These calculated values have been blurred a little, so none is exact.

The conduction band step from SiSe2 to Xe that approximate r2SCAN+rVV10 with HSE06 band edges assigns to a cubic xenon(110)/orthorhombic silicon diselenide (010) heterostructure is 2.3 eV.
For a cubic dysprosium oxide (110)/rhombohedral RbHoO2(10-14) heterostructure (remark: 4f levels left out), approximate r2SCAN+rVV10 with HSE06 band edges gives the valence band step from RbHoO2 to Dy2O3 as about -0.7 eV.
With approximate HSE06 with spin–orbit coupling, the conduction band step from Al0.5Ga0.5N to Al0.25Ga0.75N for AlxGa1−xN (x = 0.5)/AlxGa1−xN (x = 0.25) on a (0001) Al0.5Ga0.5N substrate is about -0.3 eV.
Applied to a complex of the oxygen self-interstitial and the oxygen self-interstitial in m-O2Zr (remark: O_i–O_i(0) is lower with its parts further apart), approximate HSE06 hybrid DFT gives the metastable (0/-) charge transition level below the CBM as about 2.40 eV.
For the conduction band step from AlSb to Al0.625Ga0.375Sb for AlSb/Al0.625Ga0.375Sb on Al0.625Ga0.375Sb(001), the approximate HSE06 with spin–orbit coupling value is about 0.1 eV.
Method: approximate r2SCAN meta-GGA; property: relative energy (P site in bulk-like In0.5Ga0.5P vs. main interface site); structure: Bi_P at the In0.5Al0.5P/In0.5Ga0.5P(001) interface (sheet concentration of 1.55×10¹⁴ atoms/cm²); value: about 0.02 eV.
For reference, the approximate r2SCAN meta-GGA activation energy of the diffusion coefficient for Mn migration by the vacancy mechanism in Nb (Im-3m, bcc, on Nb's site, paired with a vacancy of Nb) is about 2.93 eV.
In the approximate r2SCAN with HSE06 band edges description of RuAl on 3C-SiC(110) (remark: this method failed its lab check), the hole injection barrier is about 2.98 eV.
For a complex of nitrogen-site sulfur and aluminum-site hafnium in AlN, the binding energy (neutral pair from neutral constituents, positive means attraction) expected from approximate HSE06 hybrid DFT is 0.88 eV.
If you need the valence band step from C to YFeO3 for an orthorhombic yttrium orthoferrite (100)/cubic carbon(100) heterostructure, approximate r2SCAN+rVV10 with HSE06 band edges gives -1.33 eV.
The upper-bound estimate of the (0 1 0) in-plane migration energy barrier that approximate r2SCAN meta-GGA assigns to phosphorus diffusing interstitially in polar orthorhombic HfO2 (-1 charge state) is 1.3 eV.
[approximate r2SCAN meta-GGA] The (+/0) charge transition level above the VBM for P on C's site in C (Fd-3m) is 4.43 eV.
The free energy change per solute atom on segregation from the bulk to grain boundaries that approximate r2SCAN meta-GGA assigns to Ag in Ir at 850 K is about -0.85 eV.
For tin substituted for aluminum or gallium at the interface between AlN and the GaN(0001) substrate (sheet concentration of 2.85×10¹⁴ atoms/cm²), the segregation energy from bulk AlN at the approximate HSE06 hybrid DFT level of theory is -0.25 eV.
